Estimates, from a fitted model

Columns: ML-estimated low-frequency dielectric constant; ML-estimated thermal conductivity [W/(m K)]; ML-estimated Debye temperature θ_D [kelvins]
HoSnTaO<sub>6</sub> (Pbcn, #60) | 18.2 3.68 448
ErAgTe2 | 16.6 0.92 178
Zn0.9Sr0.1MnO3 (Pnma) | 26.3 3.14 571
Ag<sub>6</sub>MnS<sub>4</sub> | 16.3 0.368 170
NaPO<sub>2</sub> | 5.9 3.09 392
Nd<sub>3</sub>MoO<sub>6</sub>Br<sub>3</sub> (P6<sub>3</sub>/m, #176) | 16.6 1.38 293
scandium triiodide | 7.4 1.24 134
Gd<sub>2</sub>SnNiO<sub>6</sub> | 17.6 3.07 427